formula  symmetry  case  theory  remark  result
RuO2(110) (P42/mnm)/Ni3C(10-14) (R-3c)  -  -  ML-r²SCAN+rVV10  this method failed a lab check  work of separation per unit area 2.6 J/m²
AlInN2(010) (Pmc21) [wurtzite (10-10)]/SrO(100) (Fm-3m)  -  -  ML-r²SCAN+rVV10  this method failed a lab check  work of separation per unit area 1.0 J/m²
BeO(11-20) (P63mc)/SiGe(110) (F-43m)  -  -  ML-r²SCAN+rVV10  this method failed a lab check  work of separation per unit area 0.5 J/m²
In2 La5 Rh3 (100) surface  I213  -  ML-DFT-r2SCAN  -  surface energy 0.9 J/m²
Mg1 V8 (011) surface  P-1  -  ML-DFT-PBEsol  -  workfunction 3.8 eV
K3Tl3RuO8  C2/m  neutral O vacancy, O-rich  ML-DFT-r2SCAN  -  E_f 1.9 eV
Sr(AsF6)2  I-42d  -  ML-DFT-r2SCAN  -  high-frequency dielectric constant ε∞ (r2SCAN) 1.9
calcium magnesium silicide  P21/m  -  ML-DFT-r2SCAN  -  electron band mass 0.3 m₀
BaCaCuGa  R3m  -  ML-r²SCAN+rVV10  -  bulk modulus 21 GPa
3C-SiC(110)–CuS2 interface  -  -  ML-DFT-r2SCAN  -  interfacial energy per unit area (γ_int) 1.1 J/m²
ZrTe3Se15  P21/m  (001) surface  an ML model of the study of adsorption in HSE06+D4 (starting from r²SCAN's structures)  -  energy of adsorption of OH from the D4-corrected HSE06 hybrid functional 1.1 eV
Ba12 Ca1 S12 Se4 Sr3 (510) surface  C2221  from the bulk band edges  ML-r²SCAN+rVV10  -  E_vac − E_VBM 4.6 eV
C3H7N9O  P21/c  P atom occupying a C lattice site, in the growth limit that most favours this defect  ML-r²SCAN with HSE06 band edges  further charges may be stable  defect formation energy at mid-gap 2.4 eV
Al6 Cs1 N4 Na1 O4 (201) surface  C222  -  ML-r²SCAN+rVV10  -  E_vac − E_VBM 4.2 eV
Ag(111) on an YSi(010) substrate  -  -  ML-r²SCAN+rVV10  this method failed a lab check  interface separation energy 1.8 J/m²
Sc2SiP  R-3m  (0001) surface  ML-DFT-r2SCAN  -  surface energy 1.4 J/m²